1. Ti3Al6InCo2Se18 (space group No. 33): ML-r2SCAN+U maximum local moment m_max 2.31 μB
2. RhCo2Ga8 (space group No. 65): ML-DFT-r2SCAN maximum local moment m_max 0.52 μB
3. Li4Mo7O12 (space group P21): ML-r2SCAN+U maximum local moment m_max 1.46 μB
4. Sc2NiN (space group No. 187): ML-DFT-r2SCAN maximum local moment m_max 0.209 μB
5. Dy2CoO4 (space group No. 64): ML-r2SCAN+U (remark: 4f moments left out) maximum local moment m_max 2.51 μB
6. Sr3FeNbO7 (space group No. 107): ML-r2SCAN+U maximum local moment m_max 3.87 μB
7. RbCeCaO3 (space group No. 59): ML-DFT-r2SCAN maximum local moment m_max 0.80 μB
8. Y16Sc7VAsI7O48 (space group No. 2): ML-DFT-r2SCAN maximum local moment m_max 1.40 μB